Estimated by a model fitted to DFT

AlP (100)/rhombohedral MoS2 (0001) was studied in ML-r²SCAN+rVV10, where its work of separation equals 0.37 J/m². Li2S (111)/CaF2 (110) was studied in ML-r²SCAN+rVV10, where its work of separation equals 0.65 J/m². Within ML-r²SCAN+rVV10, Pd (111)/HfSi2 (111) (C49 type) (remark: this method has passed no lab check, and failed one on pairs that react) is found to have a work of separation of 4.27 J/m². Within ML-r²SCAN+rVV10, I41/amd Sn(101) on P63/mmc ZrNi3(10-10) is found to have a work of separation of 3.07 J/m². YP (100)/Ga2AsP (001) [zincblende (100)] was studied in ML-r²SCAN+rVV10 (remark: this method failed a lab check: work of separation), where its work of separation equals 1.27 J/m². VRh3 (111)/WSi2 (110) was studied in ML-r²SCAN+rVV10, where its work of separation equals 4.98 J/m². ThN (100)/MgTi2O5 (110) was studied in ML-r²SCAN+rVV10 (remark: this method failed a lab check: work of separation), where its work of separation equals 2.31 J/m². Pm-3m Sr3SnO(110) on R-3c AlF3(01-12) was studied in ML-r²SCAN+rVV10 (remark: this method failed a lab check: work of separation), where its work of separation equals 0.61 J/m². Within ML-r²SCAN+rVV10, RbI (100)/rhombohedral LaAlO3 (10-14) is found to have a work of separation of 0.37 J/m². V2B3 (010)/InGaO3 (11-20) was studied in ML-r²SCAN+rVV10 (remark: this method failed a lab check: work of separation), where its work of separation equals 3.04 J/m². P6/mmm SrPd5(10-10) on Fm-3m MgO(100) was studied in ML-r²SCAN+rVV10 (remark: this method failed a lab check: work of separation), where its work of separation equals 0.98 J/m². P63/mmc MnAs(10-11) on Fm-3m MgS(100) was studied in ML-r²SCAN+rVV10 (remark: this method failed a lab check: work of separation), where its work of separation equals 0.54 J/m². Within ML-r²SCAN+rVV10, Pd2Ge (10-10)/BaHCl (001) (remark: this method failed a lab check: work of separation) is found to have a work of separation of 0.6 J/m². Within ML-r²SCAN+rVV10, PtSi (101)/VP (10-10) is found to have a work of separation of 1.98 J/m². ThNiSn (110)/Cu2HgGeS4 (110) was studied in ML-r²SCAN+rVV10, where its work of separation equals 2.13 J/m². Within ML-r²SCAN+rVV10, V3Sb (100)/Rb2PtCl6 (100) (remark: this method failed a lab check: work of separation) is found to have a work of separation of 1.39 J/m². Within ML-r²SCAN+rVV10, NiAl (110)/Nb2C (01−11) (anti-CdI2 type) (remark: this method has passed no lab check, and failed one on pairs that react) is found to have a work of separation of 3.24 J/m². Fe (110)/Y5Si3 (10-10) was studied in ML-r²SCAN+rVV10, where its work of separation equals 3.49 J/m². Within ML-r²SCAN+rVV10, As2Te3 (100)/RbHoS2 (10-11) is found to have a work of separation of 0.28 J/m². Within ML-r²SCAN+rVV10, ThN (111)/MoSe2 (0001) (remark: this method failed a lab check: work of separation) is found to have a work of separation of 1.45 J/m². Within ML-r²SCAN+rVV10, Fd-3m Ti2C(110) on Pa-3 ZnSe2(110) (remark: this method failed a lab check: work of separation) is found to have a work of separation of 4.05 J/m². Within ML-r²SCAN+rVV10, KInTe2 (100)/CaCd2P2 (0001) is found to have a work of separation of 0.45 J/m². LaTaO4 (001)/TlCl (110) was studied in ML-r²SCAN+rVV10, where its work of separation equals 0.94 J/m². Sc (0001)/HfO2 (100) (polar orthorhombic hafnia structure) was studied in ML-r²SCAN+rVV10 (remark: this method failed a lab check: a work of adhesion's change between two substrates), where its work of separation equals 2.44 J/m². Within ML-r²SCAN+rVV10, P63/mmc Zr(10-10) on P-421c Pd4S(001) is found to have a work of separation of 5.03 J/m². Within ML-r²SCAN+rVV10, TaAs2 (20-1)/PtAl (110) is found to have a work of separation of 2.31 J/m². Within ML-r²SCAN+rVV10, NaMgF3 (001)/LaTaO4 (100) is found to have a work of separation of 0.99 J/m². Fm-3m MgO(100) on Fm-3m LiBr(100) was studied in ML-r²SCAN+rVV10, where its work of separation equals 0.35 J/m². Within ML-r²SCAN+rVV10, YPd3 (110)/Co2MnSi (110) is found to have a work of separation of 3.76 J/m². LaPt2 (110)/MgSe (100) was studied in ML-r²SCAN+rVV10 (remark: this method failed a lab check: work of separation), where its work of separation equals 1.39 J/m². TaO2 (100)/V6Si5 (110) was studied in ML-r²SCAN+rVV10, where its work of separation equals 1.95 J/m². Ti3AlC (111)/SrCaGe (100) was studied in ML-r²SCAN+rVV10 (remark: this method failed a lab check: work of separation), where its work of separation equals 1.66 J/m².